Estimates for ideal, clean interfaces

formula; theory; work of separation [J/m²]
P63/mmc Mg(0001)/Im-3m Cr(110) junction; ML-predicted r²SCAN+rVV10; 2.6